Within ML-r2SCAN+rVV10, amorphous Hf₀.₃₇Nb₀.₃₅La₀.₂₈O₂.₀₄ (remark: a learned potential made the glass) is found to have a formation energy E_f of -3.46 eV/atom.

Within ML-DFT-r2SCAN, Fe₀.₆₆Si₀.₀₆P₀.₂₈ glass (remark: a learned potential made the glass) is found to have a formation energy E_f of -0.16 eV/atom.

amorphous Mg₀.₆₂Al₀.₂₉Ge₀.₀₉O₁.₂₄ was studied in ML-r2SCAN+rVV10 (remark: a learned potential made the glass), where its formation energy E_f equals -2.88 eV/atom.

Within ML-DFT-r2SCAN, amorphous Fe₀.₇₆B₀.₀₇N₀.₁₇ (remark: a learned potential made the glass) is found to have a formation energy E_f of 0.03 eV/atom.

Within ML-DFT-r2SCAN, Zr₀.₈₂Mg₀.₁₈ glass (remark: a learned potential made the glass) is found to have a formation energy E_f of 0.15 eV/atom.

amorphous Ga₀.₄₂Zr₀.₂₂Zn₀.₂₂In₀.₁₄O₁.₅ was studied in ML-r2SCAN+rVV10 (remark: a learned potential made the glass), where its formation energy E_f equals -2.31 eV/atom.

Ta₀.₈₅Bi₀.₁₅ glass was studied in ML-DFT-r2SCAN (remark: a learned potential made the glass), where its formation energy E_f equals 0.26 eV/atom.

Within ML-r2SCAN+rVV10, amorphous Ti52Ge42Ta6 oxide (remark: a learned potential made the glass) is found to have a formation energy E_f of -2.61 eV/atom.

amorphous Ti₀.₁₉Te₀.₄₆Se₀.₃₅ was studied in ML-r2SCAN+rVV10 (remark: a learned potential made the glass), where its formation energy E_f equals -0.38 eV/atom.

Within ML-DFT-r2SCAN, Co₀.₈₂Ca₀.₁₈ glass (remark: a learned potential made the glass) is found to have a formation energy E_f of 0.12 eV/atom.

amorphous H-B-Si (40 at.% B and 17 at.% Si, balance H, 2.395 g/cc) was studied in ML-r2SCAN+rVV10 (remark: a learned potential made the glass), where its formation energy E_f equals 0.23 eV/atom.

Within ML-r2SCAN+rVV10, amorphous Si55Nb23Co22 oxide (remark: a learned potential made the glass) is found to have a formation energy E_f of -2.75 eV/atom.

amorphous In₀.₁₁Ge₀.₀₉Sb₀.₆₈Te₀.₁₂ was studied in ML-r2SCAN+rVV10 (remark: a learned potential made the glass), where its formation energy E_f equals 0.06 eV/atom.

Within ML-r2SCAN+rVV10, amorphous In₀.₄₄Ga₀.₃₂Zn₀.₂₄Ox (remark: a learned potential made the glass) is found to have a formation energy E_f of -1.80 eV/atom.

Within ML-r2SCAN+rVV10, amorphous Te₀.₃₆Al₀.₃₆Si₀.₂₈O₁.₈₂ (remark: a learned potential made the glass) is found to have a formation energy E_f of -2.32 eV/atom.

Hf₀.₅₇Cu₀.₄₃ glass was studied in ML-DFT-r2SCAN (remark: a learned potential made the glass), where its formation energy E_f equals -0.02 eV/atom.